Estimates, from a fitted model

# ML-estimated highest phonon frequency ω_max [cm⁻¹]; ML-estimated θ_D [K]; ML-estimated bulk modulus [GPa]
Fe1.091Cr1.508P0.4O4 828 557 169
Mo3MgZnO8 842 503 172
BaZrTi3O9 857 500 131
KAlBr4 388 132 10.1
K3AsS3 372 210 17.6
Yb0.7Ho1.3O3 647 392 149
SbAuSe 200 168 38.1
InNaF4 (No. 14) 496 341 56
PbTi2 252 272 105
TaCoCsO4 (No. 62) 877 282 64
Gd0.98Dy0.02H3O3 3403 393 72
GeTiO4 859 675 215
GdFe3(LaO3)4 671 429 163
Co(IO)2 642 208 42.5
BaGa2O4 808 356 82
Ba2ScFeO5 724 401 107
CsHWO4 1903 172 20.8
SrZr0.52C0.48O3 (No. 99) 1400 462 113
K8SeN2 (I41md) 342 196 17.0
Sr2Ni0.06Fe0.94TeO6 760 441 155
NaYb0.92Fe0.08Se2 185 212 45.3
CuSeO4 937 341 54
Ta2.4Nb0.6Co1.02S6 426 317 99
Li2.55Mn3Ni0.45O8 677 569 126
Ti2Er2BaB4S14 834 295 46.0
ZnS0.94O0.06 388 342 80
Zn4K2P4O15 (No. 15) 1153 347 37.6
Cr4V4YbP3O31 1220 356 39.6
Ga2MgEu6Na4P8 334 268 43.4
VBiFePbO6 788 283 70
PrKSeCl2O3 734 228 29.3
Ag3SbSe3 216 116 26.4